| crystal | symmetry | system | method | WF [eV] |
|---|---|---|---|---|
| Zn₅N₃ | P6₃/mmc, no. 194 | (202̄1) slab | ML-r2SCAN meta-GGA | 4.44 |